Approximate values from a learned model (not first-principles results)

trigonal Nb3IBr7 in P3m1
functional: ML-r2SCAN+rVV10
Debye temperature of the mean phonon frequency: 288 K

triclinic Be10V2ZnPd in P1
functional: ML-r2SCAN
Debye temperature of the mean phonon frequency: 800 K

monoclinic BaSrPH in C2/m
functional: ML-r2SCAN
Debye temperature of the mean phonon frequency: 500 K

orthorhombic KAuF4 in Immm
functional: ML-r2SCAN
Debye temperature of the mean phonon frequency: 466 K